# Neural-network predictions (not first-principles results)

## Cd(0001) on Mg2SiO4(100) (olivine structure)
ML-r²SCAN+rVV10 with HSE06 band edges results
n-SBH: 3.17 eV

## HfSnGe (C2/m)
ML-r²SCAN results
rigidity modulus: 58 GPa

## Tl$_{5}$Sn$_{2}$H$_{10}$Pb$_{3}$O$_{10}$F$_{15}$ (P$\bar{1}$)
ML-HSE results
clamped-ion dielectric permittivity ε(∞): 2.92

## ordered LiBSe$_{0.5}$S$_{1.5}$ (P$\bar{1}$)
ML-r²SCAN results
B$_{0}$: 45.5 GPa

## PbRhAgS3 (Pnma), (101) surface
ML-r²SCAN+rVV10 results
E$_{surf}$: 0.70 J/m²

## YIrZn$_{2}$ (Cmcm)
ML-r²SCAN results
predicted VBM–CBM gap: 0.00 eV

## ordered Ba$_{0.125}$Sr$_{0.875}$Ga$_{3}$Cu (P3m1)
ML-r²SCAN results
formation energy: -0.34 eV/atom

## Ba$_{2}$Sn$_{2}$S$_{5}$ (C2/m)
ML-HSE results
predicted VBM–CBM gap: 0.86 eV

## LaGa0.75Lu0.25O3/CaSnO3 on Ba0.5Pb0.5TiO3(001)
an ML model of a dielectric-dependent hybrid + SOC results
remark: this method failed a lab check
conduction band offset E$_{c}$(CaSnO$_{3}$) − E$_{c}$(LaGa$_{0.75}$Lu$_{0.25}$O$_{3}$): -2.23 eV

## dinickel nitride (I4$_{1}$/amd), (001) face
ML-RPBE results
DFT (RPBE) adsorption energy for Cl*: -0.52 eV

## Si$_{9}$H$_{10}$BF$_{3}$N$_{3}$P (P2$_{1}$)
ML-r²SCAN+rVV10 results
electron band mass: 1.92 m_e

## a-Ga$_{0.31}$Se$_{0.69}$
ML-r²SCAN with HSE06's shift results
remark: a learned potential made the glass; this method failed a lab check
predicted E$_{g}$ (Tauc): 1.51 eV

## Zn$_{0.1875}$Cd$_{0.8125}$S$_{0.0625}$Se$_{0.9375}$/AlGaSb (Al fraction 0.6875) heterojunction on InAs(001)
ML-HSE06 + SOC results
remark: this method failed a lab check
conduction band offset E$_{c}$(Al$_{0.6875}$Ga$_{0.3125}$Sb) − E$_{c}$(Zn$_{0.1875}$Cd$_{0.8125}$S$_{0.0625}$Se$_{0.9375}$): 1.17 eV

## yttrium oxytelluride (I4/mmm), Zr$_{\mathrm{Y}}$, in the growth that favours it most
ML-r²SCAN with HSE06 band edges results
remark: further charges may be stable
defect formation energy at mid-gap: -0.27 eV

## ZrCu$_{2}$PtAu$_{6}$ (P2/m)
ML-r²SCAN results
plasma energy ħω_p (r2SCAN): 4.48 eV

## Ba$_{21}$Y$_{3}$MoIr$_{7}$ (P6$_{3}$/mcm)
ML-HSE results
predicted VBM–CBM gap: 0.00 eV

## Hf$_{2}$Ag (Pnma), (100) face
ML-r²SCAN results
E$_{surf}$: 1.85 J/m²

## Sr$_{2}$Ge(100)/ScAlN$_{2}$(010) [wurtzite (10-10)]
ML-r²SCAN+rVV10 with HSE06 band edges results
valence band offset E$_{v}$(Sr$_{2}$Ge) − E$_{v}$(ScAlN$_{2}$): 2.11 eV

## amorphous Au$_{0.37}$Fe$_{0.23}$Zr$_{0.17}$P$_{0.23}$ alloy
ML-r²SCAN results
remark: a learned potential made the glass
formation energy per atom: -0.36 eV/atom

## MgTi$_{8}$Si$_{2}$N$_{8}$O$_{5}$ (P$\bar{3}$m1)
ML-r²SCAN, quasi-harmonic to first order results
mean linear thermal expansion coefficient at 300 K from r2SCAN: 7.3 10⁻⁶/K

## K$_{2}$CaMgSb$_{2}$ (P$\bar{4}$m2)
ML-r²SCAN+rVV10 results
predicted VBM–CBM gap: 1.76 eV

## manganese (P4$_{1}$32), single silicon impurity atom
ML-r²SCAN results
heat of solution ΔH$_{sol}$ from the pure element: -0.84 eV

## Be$_{4}$Ir$_{3}$Al$_{5}$O$_{16}$ (P$\bar{1}$), (01$\bar{1}$) face
ML-r²SCAN results
E$_{surf}$: 1.77 J/m²

## Sr$_{2}$AlSbO$_{6}$ (P2$_{1}$/c)
ML-r²SCAN results
static dielectric constant κ: 16.6

## BaSrThZrO$_{6}$ (P2$_{1}$), temperature: 300
ML-r²SCAN results
direction-averaged phonon thermal conductivity of the isotopically pure crystal at 300 K from the Boltzmann transport equation with r2SCAN: 1.62 W/m-K

## Ba$_{5}$Pt$_{2}$O$_{9}$ (P321), H$_{\mathrm{i}}$, in the growth that favours it most
ML-r²SCAN with HSE06 band edges results
remark: further charges may be stable
defect formation energy at mid-gap: 1.15 eV

## AuRe on amorphous HfO2
ML-r²SCAN results
remark: a learned potential made the glass
unrelaxed work of adhesion: 0.63 J/m²

## a-Si$_{0.11}$As$_{0.26}$Sb$_{0.21}$Te$_{0.05}$S$_{0.37}$
an ML model of a learned potential results
ρ: 3.77 g/cm^3

## Fe$_{7}$Tc(AsO$_{4}$)$_{8}$ (Pm)
ML-r²SCAN, quasi-harmonic to first order results
mean linear thermal expansion coefficient at 300 K from r2SCAN: 6.9 10⁻⁶/K

## Y$_{2}$RuGe$_{2}$ (P6/mmm)
ML-r²SCAN results
ħω_p: 2.88 eV

## ZnHgRa2Se4 (I-42m), Hg on Ra's site, in the growth that favours it most
ML-r²SCAN+rVV10 with HSE06 band edges results
remark: further charges may be stable
defect formation energy at mid-gap: 0.83 eV

## ZnSiO$_{3}$(110)/CaGeN$_{2}$(110)
ML-r²SCAN+rVV10 with HSE06 band edges results
valence band offset E$_{v}$(ZnSiO$_{3}$) − E$_{v}$(CaGeN$_{2}$): -2.12 eV